ML-DFT (r2SCAN) predicts that Nb6C5 deposited on cadmium selenide (10-10) has an interface energy E_int of 1.0 J/m².
ML-r2SCAN with HSE06 band edges gives Ti2Cu3 deposited on 6H-SiC(0001) (remark: this method failed a lab check) an electron Schottky barrier of 0.9 eV.
ML-DFT (r2SCAN) gives La2MgPd3P4 (No. 115) a shear modulus G of 44 GPa.
ML-HSE06 + spin-orbit coupling gives Hg0.3125Zn0.6875S/Zn0.625Mg0.375Se on Si0.6875Ge0.3125(001) (remark: this method failed a lab check) a conduction band discontinuity ΔE_c (positive if higher in the second layer) of 0.7 eV.
ML-DFT (r2SCAN) gives ZrRuSi deposited on silicon(100) an interface energy E_int of 1.1 J/m².
ML-r2SCAN+rVV10 predicts that amorphous Ge8Se54Te38 (remark: a learned potential made the glass) has a Young's modulus of 16 GPa.
ML-DFT (r2SCAN) predicts that SrSc2F8 (No. 121) has a hole effective mass m_h* of 8 m₀.
ML-DFT (r2SCAN) predicts that P in Cu at 650 K has a free energy of grain boundary segregation of -0.9 eV.